However they are worded, all statements below give machine-learned estimates of the named method's results, not calculations or measurements. Some random noise has been added.

For a pair of adjacent defects in monolayer WS2 comprising a single Ru atom replacing W and a vacancy left by a missing W atom, ML-HSE06 gives the pair dissociation energy (energy needed to split the neutral pair into isolated neutral defects) as 0.9 eV.
Note on a vacancy on the O sublattice adjacent to Ba at a site normally held by Y in bixbyite Y2O3 (remark: all defects neutral): defect-pair binding energy with ML-HSE06 is 5.1 eV.
Estimated neutral complex binding energy for a pair of adjacent defects in Al2O3 (C2/m) comprising Be on the Al sublattice and N substituting for O (ML-HSE06): 0.87 eV.
The ML-HSE06 number for the pairing energy (isolated neutral defects minus neutral pair, positive if bound) of one Bi atom in place of a host Si atom in the first coordination shell of Te occupying one N site in Si3N4 (P63/m) is 3.2 eV.
Q: What is the ML-HSE06 binding energy (neutral pair relative to its separate neutral parts, positive if bound) for α-Al2O3 with interstitial W sitting right next to Mg at a site normally held by Al? A: 7.1 eV.
The predicted neutral-pair binding energy (positive when the pair is more stable than its separate neutral parts) for a pair of adjacent defects in SiO2 (P3221) comprising a single Br atom replacing O and Ga on the Si sublattice, using ML-HSE06, is about 6.7 eV.
This section concerns 3C-SiC in which the V_C defect has captured Nb at an interstitial site, whose neutral-pair binding energy in ML-HSE06 is 4.70 eV.
In this work, the pair binding energy (energy of the isolated neutral defects minus that of the neutral pair) for N occupying one P site immediately neighbouring one Pd atom in an interstitial position in GaP (F-43m) at the ML-HSE06 level is 0.33 eV.
The defect binding energy (pair and separate parts all uncharged, positive means bound) for an interstitial Au atom in the first coordination shell of the Cl interstitial in litharge-type SnO, according to ML-HSE06, is 0.3 eV.
With the ML-HSE06 functional, the binding energy (neutral pair relative to its separate neutral parts, positive if bound) for Br at a site normally held by C and the Nb interstitial in adjacent positions in the C (Fd-3m) lattice works out to about 2.1 eV.
For the pair binding energy (neutral charge states, negative if unbound) of the nearest-neighbour pair of F at an interstitial site and Mn substituting for Mo in bulk 2H-MoS2, ML-HSE06 yields about 0.9 eV.
For reference, the ML-HSE06 defect-pair binding energy for the 1NN complex of the Hf_i defect with a single Ga atom replacing Ti in tetragonal SrTiO3 (remark: all defects neutral) is about 3.11 eV.
Using ML-HSE06, we find that the pair binding energy for a pair of adjacent defects in bulk 2H-WSe2 comprising an extra Cr atom between lattice sites and interstitial Sc (remark: all defects neutral) is about 0.8 eV.
In ML-HSE06, the neutral-pair binding energy associated with the Na interstitial and a single Mn interstitial side by side in Hf0.5Zr0.5O2 in hafnia's polar orthorhombic form, with Hf and Zr in alternate (001) planes is about 1.1 eV.
According to ML-HSE06, the pair binding energy (neutral charge states, negative if unbound) for litharge-type SnO with a single Zr interstitial sitting right next to one P atom in place of a host Sn atom equals 1.9 eV.
The binding energy (separated minus paired, all defects neutral) that ML-HSE06 assigns to the nearest-neighbour pair of a single O atom replacing C and the Br_C substitutional defect in 4H-SiC is about 0.7 eV.
The short answer is that the ML-HSE06 defect-pair binding energy for the 1NN complex of an extra vanadium atom between lattice sites with the Sc interstitial in rhombohedral LaAlO3 (remark: all defects neutral) is 1.8 eV.
